compound  space group  functional  remark  result
PdS2O5  C2/c  ML-hybrid DFT (HSE06)  -  estimated electronic band gap 2.84 eV
melt-quenched amorphous Si0.56Hf0.23Zn0.21O1.79  -  ML-r2SCAN+rVV10  a learned potential made the glass  density 4.42 g/cm3